{"compound": "potassium indium phosphide K6InP3", "space_group": "No. 11", "method": "ML-HSE06", "predicted VBM–CBM gap [eV]": 1.36}
{"compound": "Mn2SeO5", "space_group": "No. 15", "method": "ML-HSE06", "predicted VBM–CBM gap [eV]": 2.93}
{"compound": "Rh3Ir2Bi2", "space_group": "C2/m", "method": "ML-HSE06", "predicted VBM–CBM gap [eV]": 0.00}
{"compound": "Rb2Pb(CO3)2", "space_group": "R-3m", "method": "ML-HSE06", "predicted VBM–CBM gap [eV]": 4.68}
{"compound": "samarium silver oxide SmAgO2", "space_group": "No. 166", "method": "ML-G0W0 with spin-orbit coupling", "remark": "4f levels left out", "predicted VBM–CBM gap [eV]": 4.15}
{"compound": "Be2Al5P5Se2", "space_group": "No. 44", "method": "ML-HSE06", "predicted VBM–CBM gap [eV]": 2.28}
{"compound": "Co3MnSe4", "space_group": "Cm", "method": "ML-DD-r2SCANH with spin-orbit coupling", "predicted VBM–CBM gap [eV]": 1.59}
{"compound": "InGa3Sb4", "space_group": "I-43m", "method": "ML-GW (G0W0 from r2SCAN)", "predicted VBM–CBM gap [eV]": 0.56}
{"compound": "Cu2GeSeS2", "space_group": "Cc", "method": "ML-HSE06", "predicted VBM–CBM gap [eV]": 1.02}
{"compound": "K3LiU3S8", "space_group": "R-3m", "method": "ML-DD-RSH-CAM with spin-orbit coupling", "predicted VBM–CBM gap [eV]": 2.87}
{"compound": "vanadium chromium cadmium fluoride V2Cr5Cd4F26", "space_group": "No. 12", "method": "ML-HSE06", "predicted VBM–CBM gap [eV]": 2.83}
{"compound": "Mg3MnCd2Pd6Se12", "space_group": "Pbcn", "method": "ML-HSE06", "predicted VBM–CBM gap [eV]": 0.39}
{"compound": "magnesium niobium sulfide MgNb2S4", "space_group": "No. 58", "method": "ML-HSE06", "predicted VBM–CBM gap [eV]": 0.99}
{"compound": "S12H18CdN2O6", "space_group": "C2/c", "method": "ML-HSE06", "predicted VBM–CBM gap [eV]": 3.77}
{"compound": "thallium telluride Tl3Te", "space_group": "No. 74", "method": "ML-HSE06", "predicted VBM–CBM gap [eV]": 0.00}
{"compound": "Dy2O3", "space_group": "Pnma", "method": "ML-DD-r2SCANH", "remark": "4f levels left out", "predicted VBM–CBM gap [eV]": 5.01}
{"compound": "MgRhCuSn", "space_group": "F-43m", "method": "ML-HSE06", "predicted VBM–CBM gap [eV]": 0.00}
{"compound": "Co6TeWO16", "space_group": "No. 14", "method": "ML-HSE06", "predicted VBM–CBM gap [eV]": 1.39}
{"compound": "C12H14CuN4O5", "space_group": "No. 5", "method": "ML-HSE06", "predicted VBM–CBM gap [eV]": 3.81}
{"compound": "lanthanum platinum tantalum oxide LaPtTaO6", "space_group": "No. 149", "method": "ML-DD-r2SCANH with spin-orbit coupling", "predicted VBM–CBM gap [eV]": 4.45}
{"compound": "UNCl", "space_group": "F222", "method": "ML-GW (G0W0 from r2SCAN)", "predicted VBM–CBM gap [eV]": 0.79}
{"compound": "CsAgP2O6", "space_group": "No. 2", "method": "ML-HSEsol", "predicted VBM–CBM gap [eV]": 4.83}
{"compound": "AgNi(O2)2", "space_group": "P-1", "method": "ML-HSE06", "predicted VBM–CBM gap [eV]": 0.62}
{"compound": "Sc3NbMn8 intermetallic", "space_group": "No. 1", "method": "ML-HSE06", "predicted VBM–CBM gap [eV]": 0.00}
{"compound": "K2HfTeSe2", "space_group": "No. 63", "method": "ML-HSEsol", "predicted VBM–CBM gap [eV]": 1.80}
{"compound": "Eu2Ti2F11", "space_group": "C2/m", "method": "ML-HSE06", "predicted VBM–CBM gap [eV]": 0.14}
{"compound": "CoTcAl intermetallic", "space_group": "No. 129", "method": "ML-HSE06", "predicted VBM–CBM gap [eV]": 0.00}
{"compound": "zirconium aluminum indium nitride Zr3Al3In5N12", "space_group": "No. 81", "method": "ML-G0W0 with spin-orbit coupling", "predicted VBM–CBM gap [eV]": 2.56}
{"compound": "Sc5PTi5", "space_group": "No. 12", "method": "ML-HSE06", "predicted VBM–CBM gap [eV]": 0.00}
{"compound": "CH3ClN4O4", "space_group": "No. 14", "method": "ML-HSE06", "predicted VBM–CBM gap [eV]": 5.74}
{"compound": "K6Ca3Nd6NbHg3O20", "space_group": "No. 160", "method": "ML-HSE06", "remark": "4f levels left out", "predicted VBM–CBM gap [eV]": 1.15}
{"compound": "Rb3K2AtO6", "space_group": "No. 12", "method": "ML-HSE06", "predicted VBM–CBM gap [eV]": 2.64}